README: all listed values are machine-learned estimates of what the stated method would give and should not be cited as calculations or measurements. Some random noise has been added.

Density functional theory with surrogate r²SCAN puts the best-site segregation energy for an extra vanadium atom between lattice sites at the SiGe (100) face beneath a layer of a-Si0.6Ca0.4O1.16N0.29 (remark: an idealized interface; a learned potential made the glass) at about -1.6 eV.
In the case of the hydrogen interstitial at the interface between Pt and SiGe (110) (remark: an idealized interface), the energy of segregation (dopant at the optimal interface site minus dopant in the semiconductor) from surrogate r²SCAN is about -1.2 eV.
The surrogate r²SCAN data give the solute segregation energy (energy with the dopant at its preferred interface site less that with it in the semiconductor) for zinc on the Ge sublattice at the plane of contact between GdSi2 and Ge (111) (remark: an idealized interface) as -0.79 eV.
The predicted interfacial segregation energy for an interface between Hf5Si3 and Si (111) containing the Ga_Si substitutional defect (remark: an idealized interface), using surrogate r²SCAN, is -0.76 eV.
Note that the surrogate r²SCAN bulk-to-interface segregation energy for one phosphorus atom in place of a host Si atom located at the Si (100)/Nb3Rh boundary (remark: an idealized interface) is -0.35 eV.
